Machine-learning estimates, not calculations

| formula | space group | case | theory | result |
|---|---|---|---|---|
| GaP | F-43m | interstitial Zr atoms with charge +2, zinc-blende | ML-predicted r2SCAN | migration barrier 1.74 eV |
| BAs | - | Hf_B bound to a nearest-neighbour B vacancy, q = -2, zinc-blende | ML-predicted r2SCAN | rate-limiting migration barrier 3.83 eV |
| SiC | - | +1 state of F on the Si site paired with a Si vacancy, 3C | ML-estimated r2SCAN | migration enthalpy 5.85 eV |
| HfZrO4 | Pc | migration of interstitial As, ordered ferroelectric, charge +1 | surrogate r2SCAN | energy barrier for diffusion (excluding formation) 1.23 eV |